Neural-network predictions for known or invented materials (not first-principles results):

Calculations on Ga0.19As0.19Te0.62 glass with an ML model of a learned potential yield a mass density ρm of 5.3 g/cc.

With an ML model of a learned potential, we obtain for Ge0.07Sb0.09Se0.17S0.67 glass a mass density ρm of 2.9 g/cc.

With an ML model of a learned potential, we obtain for amorphous Sr58Si32La10 oxide a mass density ρm of 4.2 g/cc.

Calculations on amorphous Ga45As21Si34 with an ML model of a learned potential yield a mass density ρm of 4.4 g/cc.

Calculations on Ge0.09As0.18Sb0.09S0.64 glass with an ML model of a learned potential yield a mass density ρm of 3.0 g/cc.

Calculations on amorphous Si14Sb14Te72 with an ML model of a learned potential yield a mass density ρm of 5.2 g/cc.

With an ML model of a learned potential, we obtain for amorphous As24Si21Ge11S44 a mass density ρm of 2.6 g/cc.

With an ML model of a learned potential, we obtain for amorphous As11Ga32Ge8Se37Te12 a mass density ρm of 4.7 g/cc.

Calculations on amorphous Si58Sr42 oxynitride with 23% N with an ML model of a learned potential yield a mass density ρm of 3.5 g/cc.

With an ML model of a learned potential, we obtain for SiLaTaOxNy glass (Si:La:Ta = 52:33:15, O:N = 93:7) a mass density ρm of 4.7 g/cc.

Calculations on Ge0.15Si0.2As0.19Te0.41Se0.05 glass with an ML model of a learned potential yield a mass density ρm of 4.6 g/cc.

Calculations on Si0.67Ta0.18Al0.15O2.015 glass with an ML model of a learned potential yield a mass density ρm of 3.1 g/cc.

Calculations on Ga0.13Ge0.06Te0.6Se0.21 glass with an ML model of a learned potential yield a mass density ρm of 5.2 g/cc.

With an ML model of a learned potential, we obtain for Ge0.17Si0.18As0.31Se0.34 glass a mass density ρm of 4.0 g/cc.

With an ML model of a learned potential, we obtain for GeTaTiOxNy glass (Ge:Ta:Ti = 83:10:7, O:N = 60:40) a mass density ρm of 4.5 g/cc.

With an ML model of a learned potential, we obtain for Ge0.04Sb0.32Te0.16Se0.48 glass a mass density ρm of 5.2 g/cc.

With an ML model of a learned potential, we obtain for amorphous Si56Ti31Al13 oxide a mass density ρm of 2.6 g/cc.

Calculations on Si0.09Sb0.43Te0.14Se0.34 glass with an ML model of a learned potential yield a mass density ρm of 5.1 g/cc.

With an ML model of a learned potential, we obtain for SiMgOxNy glass (Si:Mg = 82:18, O:N = 79:21) a mass density ρm of 2.5 g/cc.

With an ML model of a learned potential, we obtain for SiAlTiOxNy glass (Si:Al:Ti = 48:47:5, O:N = 73:27) a mass density ρm of 2.8 g/cc.

Calculations on Ga0.58Sr0.42O1.29 glass with an ML model of a learned potential yield a mass density ρm of 4.3 g/cc.

Calculations on La0.56Mg0.4Ta0.04O1.34 glass with an ML model of a learned potential yield a mass density ρm of 5.3 g/cc.

Calculations on SiScOxNy glass (Si:Sc = 95:5, O:N = 72:28) with an ML model of a learned potential yield a mass density ρm of 2.6 g/cc.

With an ML model of a learned potential, we obtain for Ga0.11As0.55Te0.34 glass a mass density ρm of 5.1 g/cc.